Rough figures, taken from calculations and perturbed at random

rock salt magnesium monoxide, Mg vacancy next to a B-on-Mg substitution
functional: approximate DFT-HSE06
remark: at or just beyond a band edge in HSE06
(3−/−) charge transition level above the VBM: 7.28 eV

carbon (Fd-3m, No. 227), O at a substitutional site next to O at a substitutional site
functional: approximate DFT-HSE06
(−/0) charge transition level above the VBM: 4.14 eV

bcc columbium, interstitial N diffusion
functional: approximate DFT-r2SCAN
migration barrier for 3D percolation: 1.8 eV

zinc blende ZnSe, interstitial H atom next to an interstitial H atom
functional: approximate DFT-HSE06
complex binding energy for (Hᵢ–Hᵢ)²⁺ from Hᵢ⁺ + Hᵢ⁺ (positive if bound): 0.12 eV

zinc blende boron monoarsenide, interstitial P diffusion, q = +1
functional: approximate DFT-r2SCAN
migration barrier for 3D percolation: 1.24 eV

β-gallium sesquioxide (C2/m, No. 12), N-on-O substitution next to an In-on-Ga substitution
functional: approximate DFT-HSE06
remark: In_Ga–N_O(+4) can rearrange into a lower defect; In_Ga–N_O(+4) has rearranged away from the named sites; In_Ga–N_O(+4) may not be converged; the host may rearrange around In_Ga–N_O(+4)
complex binding energy for (In_Ga–N_O)⁴⁺ from In_Ga⁰ + N_O⁴⁺ (positive if bound): -1.31 eV

diamond cubic elemental silicon (Fd-3m, No. 227), interstitial Cr atom next to In at a substitutional site
functional: approximate DFT-HSE06
(0/+) charge transition level above the VBM: -0.08 eV

rhombohedral yttrium oxide fluoride, interstitial Si diffusion, q = +4
functional: approximate DFT-r2SCAN
remark: In r2SCAN a form with the displaced host atom further from the guest, or the host further rearranged, lies up to 0.3 eV below the lowest compact form; In r2SCAN the search met a form with two or more host atoms on other elements' sites, 2.6 eV under the path's top; The r2SCAN search in 96 sites also met a path whose top is at only about 1.6 eV; The lowest form's or the saddle's largest moves, in the smaller cell and then in HSE06, add up to over 0.8 Å, so HSE06's value is less sure
barrier to migration along the (0 0 1) plane: 2.36 eV

4H-SiC (P63mc), Sc on Si's site next to a vacancy of C
functional: approximate DFT-HSE06
(0/+) charge transition level above the VBM: 1.31 eV

tetragonal strontium titanium trioxide (I4/mcm, No. 140), Mg-on-Ti substitution next to a Mg-on-Ti substitution
functional: approximate DFT-HSE06
remark: sensitive to the host's soft mode; the perfect host can distort, which the reference lacks; the host may rearrange around Mg_Ti–Mg_Ti(0); the host may rearrange around Mg_Ti(0)
complex binding energy for neutral pair from neutral constituents (positive if bound): -0.05 eV

wurtzite GaN (P63mc), F on N's site next to a vacancy of Ga
functional: approximate DFT-HSE06
(+/2+) charge transition level above the VBM: 0.38 eV

cubic yttrium sesquioxide, oxygen divacancy
functional: approximate DFT-HSE06
complex binding energy for (V_O–V_O)²⁺ from V_O⁺ + V_O⁺ (positive if bound): -0.11 eV

hafnium zirconate (Pc, No. 7), Sc-on-Hf substitution next to an Al-on-Hf substitution, ordered alloy phase
functional: approximate DFT-HSE06
complex binding energy for (Al_Hf–Sc_Hf)²⁻ from Al_Hf⁻ + Sc_Hf⁻ (positive if bound): -0.22 eV

diamond-cubic germanium (Fd-3m, No. 227), interstitial O atom next to Sb at a substitutional site
functional: approximate DFT-HSE06
complex binding energy for Fermi energy at the valence band edge (positive if bound): -0.03 eV

BN (F-43m), La migration by the vacancy mechanism, zinc-blende, on B's site, paired with a vacancy of B, charge -3
functional: approximate DFT-HSE06
migration barrier for 3D percolation: 4.87 eV

α-aluminum(III) oxide, O vacancy next to a C-on-O substitution
functional: approximate DFT-HSE06
remark: C_O–v_O(+5) can rearrange into a lower defect; C_O–v_O(+5) may not be converged
complex binding energy for (C_O–V_O)⁵⁺ from C_O³⁺ + V_O²⁺ (positive if bound): -1.92 eV

rutile GeO2 (P42/mnm), F on O's site next to F on O's site
functional: approximate DFT-HSE06
complex binding energy for neutral pair from neutral constituents (positive if bound): -0.02 eV

Si2N2O (Cmc21), B on Si's site next to interstitial H
functional: approximate DFT-HSE06
(0/+) charge transition level above the VBM: 0.89 eV

wurtzite AlN (P63mc), B on Al's site next to Ge on Al's site
functional: approximate DFT-HSE06
(−/+) charge transition level above the VBM: 4.57 eV

fluorite calcium difluoride, Y-on-Ca substitution next to a Na-on-Ca substitution
functional: approximate DFT-HSE06
complex binding energy for Fermi energy at mid-gap (positive if bound): 0.81 eV

monoclinic hafnium(IV) oxide (P2₁/c, No. 14), Y-on-Hf substitution next to a N-on-O substitution
functional: approximate DFT-HSE06
remark: the host may rearrange around N_O–Y_Hf(+2)
(2+/3+) charge transition level below the CBM: 4.12 eV

monoclinic zirconium(IV) oxide, Si-on-Zr substitution next to a Hf-on-Zr substitution
functional: approximate DFT-HSE06
(0/+) charge transition level above the VBM: 0.38 eV

InGaZnO4 (P2/m), Al on Ga's site next to interstitial H, an ordered alloy
functional: approximate DFT-HSE06
complex binding energy for (Al_Ga–Hᵢ)⁺ from Al_Ga⁰ + Hᵢ⁺ (positive if bound): 0.33 eV

2H-MoS2 (P63/mmc), F on S's site next to a vacancy of Mo
functional: approximate DFT-HSE06
remark: F_S–v_Mo(-3) may not be converged; at or just beyond a band edge in HSE06
(3−/2−) charge transition level above the VBM: 1.83 eV

zinc blende cadmium(II) telluride (F-43m, No. 216), P-on-Te substitution next to a Ga-on-Cd substitution
functional: approximate DFT-HSE06
complex binding energy for neutral pair from neutral constituents (positive if bound): 2.11 eV

bixbyite diindium trioxide (Ia-3, No. 206), O vacancy next to a Zr-on-In substitution
functional: approximate DFT-HSE06
(2+/3+) charge transition level above the VBM: 2.06 eV

α-quartz silicon(IV) oxide (P3₂21, No. 154), interstitial K atom next to a B-on-Si substitution
functional: approximate DFT-HSE06
remark: the host may rearrange around B_Si–K_i(-2); some electrons of B_Si–K_i(-2) may be the host's own
(2−/0) charge transition level above the VBM: 7.44 eV

zinc blende aluminium arsenide, interstitial Sn diffusion, q = +2
functional: approximate DFT-HSE06
migration barrier for 3D percolation: 0.72 eV

rhombohedral lanthanum aluminium oxide, Si-on-Al substitution next to a Mg-on-Al substitution
functional: approximate DFT-HSE06
complex binding energy for (Mg_Al–Si_Al)⁰ from Mg_Al⁻ + Si_Al⁺ (positive if bound): 0.08 eV

sphalerite (zinc monosulfide), Cl-on-S substitution next to an Ag-on-Zn substitution
functional: approximate DFT-HSE06
complex binding energy for (Ag_Zn–Cl_S)⁺ from Ag_Zn⁰ + Cl_S⁺ (positive if bound): 0.65 eV

rutile titanium(IV) oxide, Ti-vacancy-assisted migration of Ti-site Ge, q = -4
functional: approximate DFT-HSE06
migration barrier Em in the [0 0 1] direction: 1.59 eV

wurtzite zinc monoxide, interstitial H atom next to a F-on-O substitution
functional: approximate DFT-HSE06
remark: F_O–H_i(+2) is lower with its parts further apart
complex binding energy for Fermi energy at mid-gap (positive if bound): -0.46 eV